Surrogate-model predictions

Q: What does estimated HSE06 give for N on B's site next to Na on B's site in h-BN [P63/mmc]?
A: The binding energy Eb (isolated defects minus complex) for n-type limit, EF = Ec is 0.98 eV.

Q: What does ML-HSE06 give for a copper–silicon defect pair (CuAl–SiAl) in rhombohedral perovskite LaAlO3?
A: The binding energy Eb (isolated defects minus complex) for (Cu_Al–Si_Al) (q = -1) from Cu_Al (q = -2) + Si_Al (q = +1) is 0.47 eV.

Q: What does ML-estimated HSE06 give for a carbon–tantalum defect pair (CGa–TaGa) in α-GaN?
A: The binding energy Eb (isolated defects minus complex) for (C_Ga–Ta_Ga) (q = +3) from C_Ga (q = +1) + Ta_Ga (q = +2) is -0.1 eV.

Q: What does ML-HSE06 give for an iron–cobalt defect pair (Fe_Zr–Co_i) in monoclinic ZrO2 [P2_1/c, No. 14]?
A: The binding energy Eb (isolated defects minus complex) for Fermi level at the host's own trapped hole's level is -0.15 eV.

Q: What does estimated HSE06 give for a calcium–zinc defect pair (CaHf–ZnHf) in ordered Hf0.5Zr0.5O2 [Pc, No. 7] (compositionally ordered alloy)?
A: The binding energy Eb (isolated defects minus complex) for (Ca_Hf–Zn_Hf) (q = +1) from Ca_Hf (q = 0) + Zn_Hf (q = +1) is 1.12 eV.

Q: What does surrogate HSE06 give for a lanthanum–hydrogen defect pair (La_Sn–H_i) in rutile SnO2?
A: The binding energy Eb (isolated defects minus complex) for neutral defects is 2.91 eV.

Task: estimate the ML-HSE06 result for a tungsten–nickel defect pair (W_Hf–Ni_i) in monoclinic HfO2 [P2_1/c, No. 14].
Answer: binding energy Eb (isolated defects minus complex) for (W_Hf–Ni_i) (q = -1) from W_Hf (q = -1) + Ni_i (q = 0) 0.74 eV

Q: What does ML-estimated HSE06 give for a fluorine–yttrium defect pair (FAs–YGa) in CuAu-I ordered In0.5Ga0.5As (compositionally ordered alloy)?
A: The binding energy Eb (isolated defects minus complex) for neutral defects is 1.09 eV.

Task: estimate the estimated HSE06 result for As on N's site next to interstitial Cr in wurtzite AlN [P63mc].
Answer: binding energy Eb (isolated defects minus complex) for (As_N–Cr_i) (q = -1) from As_N (q = 0) + Cr_i (q = -1) 0.67 eV

Task: estimate the ML-HSE06 result for a silicon–silicon defect pair (SiAl–SiAl) in theta-Al2O3.
Answer: binding energy Eb (isolated defects minus complex) for p-type limit, EF = Ev -0.5 eV

Task: estimate the estimated HSE06 result for a fluorine–phosphorus defect pair (FSi–PC) in 4H-SiC.
Answer: binding energy Eb (isolated defects minus complex) for EF = Ev + Eg/2 1.48 eV

Task: estimate the estimated HSE06 result for a boron–fluorine defect pair (B_La–F_i) in hexagonal La2O3 [P-3m1, No. 164].
Answer: binding energy Eb (isolated defects minus complex) for EF = Ev + Eg/2 0.54 eV